Machine-learning estimates, not calculations

monoclinic Pt₃Si(110) on high-temperature BaSiO₃(001) / ML-predicted r²SCAN+rVV10 (remark: this method failed a lab check: work of separation) / interfacial work of separation: 1.22 J m-2
hexagonal Hf(0001) on wurtz-stannite Cu₂MgSiSe₄(010) / ML-predicted r²SCAN+rVV10 (remark: this method failed a lab check: work of separation) / interfacial work of separation: 2.29 J m-2